Surrogate-model predictions for possibly hypothetical materials (not calculations)

| Crystal | Symmetry | Method | Hole effective mass [m₀] |
|---|---|---|---|
| NaHgI₃ | Cmc2₁, #36 | ML-r2SCAN+rVV10 | 1.55 |
| CaLaTiO₄ | Aem2, #39 | ML-r2SCAN+U | 4.0 |
| Nd₂Bi₄O₉ | Ia3̄, #206 | ML-r2SCAN | 3.13 |
| Ca₁₁SiAs₁₂ | P1̄, #2 | ML-HSE06 | 1.00 |
| Si28H26Br4O6 | C2/m | ML-r2SCAN+rVV10 | 2.33 |
| dihydrogen selenide | Cmc2₁, #36 | ML-r2SCAN+rVV10 | 1.16 |
| K₃MnBr₅ | I4/mcm, #140 | ML-r2SCAN+U+rVV10 | 4.3 |
| K₃EuBr₆ | R3, #146 | ML-r2SCAN+rVV10 | 8.7 |
| Sr₂BN₂F | Pnma, #62 | ML-r2SCAN+rVV10 | 1.53 |
| ordered BaSe₀.₂₅S₀.₇₅ | P4/mmm, #123 | ML-r2SCAN+rVV10 | 0.89 |
| K2Zn(SO4)2·6H2O | P21/c | ML-r2SCAN | 17.7 |
| CuMoSbO₆ | P4₂nm, #102 | ML-r2SCAN+U | 6.0 |